HfCuRh (#194) | ML-DFT-r2SCAN | reflectance dip wavelength: 584 nm
Sc4Ti3Rh (Pmmm) | ML-DFT-r2SCAN | reflectance dip wavelength: 441 nm
Al6RhSb2 (P-62m) | ML-DFT-r2SCAN | reflectance dip wavelength: 492 nm
Zr₂Mn (#164) | ML-DFT-r2SCAN | reflectance dip wavelength: 439 nm